| compound | space group | theory | polaronic hole mass [m₀] |
|---|---|---|---|
| Cu2Se5Zn3 | R-3c, #167 | ML-r2SCAN+rVV10 and r2SCAN | 1.19 |
| AlCuS4Zn2 | I-4, #82 | ML-r²SCAN | 1.36 |